# Learned estimates of DFT results

[ML-DD-r²SCANH with spin-orbit coupling] Cd(OH)Br (P-3m1, No. 164): estimated energy gap = 3.9 eV
[ML-r2SCAN] CaIn5Au6 (Cmmm): plasma energy ħω_p = 6.7 eV
[ML-r²SCAN with HSE06 band edges] MgSiAsP (Cc, No. 9), Al_{Si} center (remark: further charges may be stable): transition level ε(0/1-) measured from the VBM = 0.1 eV
[ML-r²SCAN+rVV10] amorphous Zr46As15Se39 (remark: a learned potential made the glass): mass density ρ_m = 5.9 g/cm^3
[ML-r²SCAN with HSE06 band edges] Ca4SiN4 (P21/c, No. 14), Sm_{Ca} center (remark: further charges may be stable; 4f levels left out): transition level ε(1+/0) measured from the VBM = 2.4 eV
[ML-r2SCAN] CoBe6 (C2/m, No. 12): average linear thermal expansivity at room temperature = 10 ppm/K
[ML-HSE06] AlZrF7 (P2, No. 3): estimated energy gap = 8.3 eV
[ML-r²SCAN+rVV10] I41/amd Sn(100)/R-3m Ba3P2O8(0001) interface (remark: this method failed a lab check): W_sep = 0.3 J/m^2
[ML-r2SCAN] La2IrSi3 (Pmc21, No. 26): formation enthalpy = -0.9 eV atom⁻¹
[ML-HSE06] Ag2CuO4 (P21, No. 4): electronic contribution to the dielectric constant = 10
[ML-r2SCAN] K2CdTe2 (Ibam, No. 72): bulk modulus K = 17 GPa
[ML-r²SCAN with HSE06's shift] SnO2-SiO2-ZnO-In2O3 glass (20.8 mol% SiO2, 13.5 mol% ZnO and 4.2 mol% In2O3, balance SnO2) (remark: a learned potential made the glass; this method failed a lab check): estimated optical band gap E_g from the Tauc plot = 2.7 eV
[ML-r2SCAN] Ni4AuGa (C2/m, No. 12): plasma energy ħω_p = 4.8 eV
[ML-r²SCAN+rVV10] LaAuSn (P63/mmc, No. 194) (remark: without LO-TO splitting): highest phonon wavenumber at q = 0 (without LO–TO splitting) = 157 1/cm
[ML-r2SCAN] Au3Cu/AlGaN2(10-10) Schottky junction: interfacial energy = 1.7 J/m^2
[ML-r2SCAN] TaSn2 (Cmcm, No. 63): average linear thermal expansivity at room temperature = 10 ppm/K
[ML-r²SCAN+rVV10 with HSE06 band edges] Mg(0001)/NaCl(001) (rock salt structure): barrier height Φ_Bn = 2.6 eV
[ML-r²SCAN+rVV10] (001) Hf3GeO8 surface (P-4m2, No. 115): γ_surf = 1.6 J/m^2
[ML-r2SCAN] (111) In2SnO4 surface (Fd-3m, No. 227): ionisation energy = 4.8 eV
[ML-r²SCAN+rVV10] As3PH20Pt2C6Cl4 (C2/c, No. 15): formation enthalpy = -0.3 eV atom⁻¹
[ML-r2SCAN] Mg9Ga14SbPt5 (Fmm2), (010) surface: γ_surf = 0.8 J/m^2
[ML-r2SCAN] MgTaMnB8Mo (I4/mmm, No. 139): plasma energy ħω_p = 3.4 eV
[an ML model of a dielectric-dependent hybrid with spin–orbit coupling] LaScO3/Ba0.5Ca0.5HfO3 on SrTiO3(001) (remark: this method failed a lab check): valence band offset of LaScO3 with respect to Ba0.5Ca0.5HfO3 = 0.5 eV
[ML-HSE06] (0001) Ba2Li3TlVS7 surface (R3m, No. 160), from the bulk band edges: ionisation energy = 5.1 eV
[ML-RPBE] (312) LiInTe2 surface (I-42d, No. 122): E_ads(N) from RPBE = 2.0 eV
[ML-r2SCAN] (20-21) Ba2Cu10Mo surface (P6/mmm, No. 191): work function φ = 3.0 eV
[ML-r2SCAN] Hf2Zr15In12Ga2Pd5 (Cm, No. 8): shear modulus of elasticity = 55 GPa
[ML-r2SCAN] BaLa4ZnSO8 (P21), at 300 K: κ_lat without phonon-isotope scattering = 1.6 W m-1 K-1
[ML-HSE06] Sr2CaMgS4 (P3m1, No. 156): electronic contribution to the dielectric constant = 4.2
[ML-r2SCAN] Cs2BaTiSe5 (Pnma, No. 62): formation enthalpy = -1.5 eV atom⁻¹
[ML-r²SCAN+rVV10] Mo(110)/CoSi2(111) (fluorite structure) (remark: this method failed a lab check): W_sep = 4.5 J/m^2
[ML-HSE06] Cd2BeSe3 (Imm2), In on Cd's site (remark: further charges may be stable): transition level ε(1+/0) measured from the VBM = 2.1 eV